None of the values below was calculated or measured; each is a machine-learned estimate of what the named method would yield. Some random noise has been added.

If you need the bulk-to-interface segregation energy for Se occupying one Si site at the buried interface of amorphous Al0.6Ti0.4O1.7-covered Si(001) (remark: an idealized interface; a learned potential made the glass), ML-estimated r2SCAN gives -1.0 eV.
Evaluating the defect-pair binding energy for the first-neighbour pair formed by As on the Si sublattice and the H-on-Si substitution in SiGe, ordered as zinc blende (the real alloy is random) (remark: all defects neutral) with ML-estimated HSE06 gives 1.3 eV.
For O at an interstitial site added to a vacancy whose nearest neighbours include three Se in Ge, the neutral-interstitial binding energy at the ML-estimated HSE06 level of theory is 1.0 eV.
The short answer is that the ML-estimated HSE06 pairwise binding energy for the nearest-neighbour pair of the Ca-on-Si substitution and Se at a site normally held by Ge in SiGe (F-43m) (remark: all defects neutral) is 3.3 eV.
In ML-estimated r2SCAN, the dopant segregation energy (positive if the dopant prefers the semiconductor interior to every interface site) associated with Hf at an interstitial site at the Si(111) face beneath a layer of Er (hcp) (remark: an idealized interface) is -0.9 eV.
For the defect-pair binding energy (all species neutral, positive for attraction) for a substitutional N atom adjacent to Ca at a site normally held by Ge in Ge, the ML-estimated HSE06 value is 2.8 eV.
The predicted energy of segregation (dopant at the optimal interface site minus dopant in the semiconductor) for Ga on the Ge sublattice at the interface of ZrGe2 (C49) on Ge(110) (remark: an idealized interface), using ML-estimated r2SCAN, is -0.2 eV.
The ML-estimated r2SCAN prediction for the work of separation of the Pt(111)/GeO2(101) (rutile structure) boundary decorated with 3.2e14 atoms/cm² of Cr (remark: not checked against measurements) is about 1.17 J/m².
The ML-estimated HSE06 value of the defect-pair binding energy for an interstitial Ag atom paired with Hf at an interstitial site at nearest-neighbour distance in MgO (remark: all defects neutral) is 3.9 eV.
